Estimates for ideal, clean interfaces

{"formula": "I41/amd YSi2(103) on R-3m LaCuO2(01-12)", "xc": "ML-r2SCAN+rVV10", "remark": "this method failed a lab check: work of separation", "work of separation (WoS) [J/m²]": 1.1}